Formula  Space group  Case  Theory  Result
ZrCrPd₆  P4/mmm  (112) surface  an ML model of the study of adsorption in HSE06+D4 (starting from r2SCAN's structures)  N adsorption energy (HSE06+D4) -0.3 eV
SrTa14C10  Pbcn  (111) surface  an ML model of the study of adsorption in HSE06 (starting from r2SCAN's structures)  HSE06 adsorption energy of H -1.3 eV
Pd₂TiLa  Fm3̄m  (110) surface  ML-RPBE  RPBE adsorption energy of N -1.7 eV
CaAg₂Sn  Fm3̄m  (110) surface  ML-RPBE  RPBE adsorption energy of O -0.4 eV
Cs₅Rb₄AuO  Cmcm  (001) surface  an ML model of the study of adsorption in HSE06+D4 (starting from r2SCAN's structures)  S adsorption energy (HSE06+D4) -1.9 eV
SrIn₃Sn  Cmcm  (011) surface  ML-RPBE  RPBE adsorption energy of N 0.8 eV
IrNi₃  Pnma  (010) surface  ML-r2SCAN  adsorption energy of OOH calculated with the r²SCAN functional 2.9 eV
CsRbAt₂O₆  Pm  (011) surface  ML-RPBE  CO adsorption energy using the revised PBE functional of Hammer, Hansen and Nørskov -0.4 eV
Ba₁₂Ca₂ZrSb₈Se₄  P2  (100) surface  ML-RPBE  RPBE adsorption energy of C 4.0 eV
FeSe4Pt4  I4/mmm  (301) surface  ML-RPBE  RPBE adsorption energy of H -0.1 eV
BaCu₂S₄  P2/m  (001) surface  an ML model of the study of adsorption in HSE06+D4 (starting from r2SCAN's structures)  HSE06-D4 adsorption energy of CO -0.5 eV
MgAl4SiP6  P21  (210) surface  an ML model of the study of adsorption in HSE06+D4 (starting from r2SCAN's structures)  H adsorption energy (HSE06+D4) 0.1 eV
HfPt₄  I4/m  (110) surface  ML-RPBE  RPBE adsorption energy of H -0.4 eV
Ba₂CdBe₂Se₅  I4̄m2  (1110) surface  an ML model of the study of adsorption in HSE06+D4 (starting from r2SCAN+rVV10's structures)  O adsorption energy (HSE06+D4) 0.8 eV
Y₄N  Pm3̄m  (100) surface  ML-r2SCAN  adsorption energy of CO calculated with the r²SCAN functional -3.9 eV
Os₄WGe₃  R3  (112̄0) surface  ML-RPBE  RPBE adsorption energy of N -0.5 eV